# A fitted model's guesses (not calculations)

Ir2Si in contact with diamond(110) by ML-r2SCAN → interfacial energy γ 3.9 J/m²
amorphous Si59La28Ti13 oxynitride with 33% N by an ML model of a learned potential → mass density 4.0 g/cm³
(Sm,Tc)Ox-inserted amorphous SiO2/HfO2 (inserted cations: 50% Sm, 50% Tc) by ML-r2SCAN (remark: a learned potential made the glass; this method failed a lab check; the HfO2 is largely crystalline) → ΔVth -0.36 V
SrIn36SiW8 (space group C2) by ML-r2SCAN (remark: without LO-TO splitting) → ω_max(Γ) 271 cm^-1
molybdenum(110) on top of cubic perovskite-type potassium magnesium fluoride (110) by ML-r2SCAN+rVV10 with HSE06 band edges → electron Schottky barrier 3.1 eV
Al0.1875Ga0.8125As/In0.625Ga0.375As interface, coherently strained to (001)-oriented InP by ML-HSE06 + SOC (remark: this method failed a lab check) → valence band offset of Al0.1875Ga0.8125As with respect to In0.625Ga0.375As 0.0 eV
Sr4ZrTi3O12 (space group #2) by ML-HSE06 → heat of formation -3.3 eV per atom
LaSc3SeS3O4 (space group #194) by ML-r2SCAN → high-frequency dielectric constant 6.6
a-Al0.64Ti0.36O1.68 by ML-r2SCAN (remark: a learned potential made the glass) → static dielectric constant ε0 15
Mn3FeAs2 (space group #72), (101) surface plane by ML-PBEsol → work function φ 4.4 eV
tetragonal InGaSb2(100) [zincblende (110)] grown on titanium dioxide (101) (I41/amd) by ML-r2SCAN+rVV10 (remark: this method failed a lab check) → work of separation (WoS) 0.4 J/m²
cubic indium phosphide (100) grown on hexagonal molybdenum diselenide (0001) by ML-r2SCAN+rVV10 (remark: this method failed a lab check) → work of separation (WoS) 0.4 J/m²
Na2In3Ge3Te12Au (space group #71) by ML-r2SCAN → heat of formation -0.3 eV per atom
LaIr2 in contact with silicon(001), with interfacial Ba by ML-r2SCAN with HSE06 band edges (remark: this method failed a lab check) → electron Schottky barrier 0.4 eV
platinum digermanide in contact with β-Ga2O3(001) by ML-r2SCAN with HSE06 band edges (remark: this method failed a lab check) → electron Schottky barrier 1.0 eV
Zn(0001) on Al2SiO5(101) (andalusite structure) by ML-r2SCAN+rVV10 with HSE06 band edges → electron Schottky barrier 2.5 eV
a-Mg0.77Si0.23O1.23 by ML-r2SCAN (remark: a learned potential made the glass) → energy of formation (E_form) -2.9 eV per atom
largely disordered NiSc/amorphous alumina by ML-r2SCAN (remark: a learned potential made the glass; this method failed a lab check) → effective metal work function 3.4 eV
amorphous Be0.6Zr0.4O1.4/Ga2AsP heterojunction by ML-r2SCAN with hybrid band edges (remark: a learned potential made the glass; this method failed a lab check) → conduction band offset of Be0.6Zr0.4O1.4 with respect to Ga2AsP 1.7 eV
(NF3)(CF4) (space group #8) by ML-HSE06+D3 → predicted VBM–CBM gap 9.7 eV
InAs0.5625P0.4375/cadmium selenide interface, coherently strained to (001)-oriented GaSb by ML-HSE06 + SOC (remark: this method failed a lab check) → valence band offset of InAs0.5625P0.4375 with respect to CdSe 0.7 eV
La2AgPdO6 (space group #2), Cl atom occupying an O lattice site (Cl_O) by ML-HSE06 (remark: further charges may be stable) → (+/0) level relative to the valence band maximum 1.1 eV
ScZn (space group #221), (110) surface plane by ML-r2SCAN → work function φ 3.9 eV
Hf2W3N5 (space group #40) by ML-r2SCAN → shear modulus μ 207 GPa
Zr3Be6CuB2C8 (space group I4/mmm) by ML-r2SCAN+rVV10, quasi-harmonic to first order → αV/3 at 300 K (r2SCAN) 7 ppm/°C
amorphous B74Al10P16 by ML-r2SCAN (remark: a learned potential made the glass) → formation energy relative to the pure elements 0.0 eV per atom
Sc2SnS5 (space group #12), (40-1) surface plane, from the bulk band edges by ML-HSE06 → valence band maximum below the vacuum level 6.7 eV
Pt3W on amorphous Al2O3 by ML-r2SCAN (remark: a learned potential made the glass; this method failed a lab check) → effective metal work function 5.0 eV
Pd2B in contact with c-BN(110) by ML-r2SCAN with HSE06 band edges (remark: this method failed a lab check) → electron Schottky barrier 2.6 eV
Ra2Sr6IrO10 (space group #164), absolute temperature 300 K by ML-r2SCAN → monoisotopic lattice thermal conductivity 2.6 W/(m K)
Ba3TiO5 (space group Amm2) by ML-r2SCANh → total (electronic + ionic) dielectric constant 32
Zr2Cu4SbPd12 (space group #99) by ML-r2SCAN → plasma energy 3.5 eV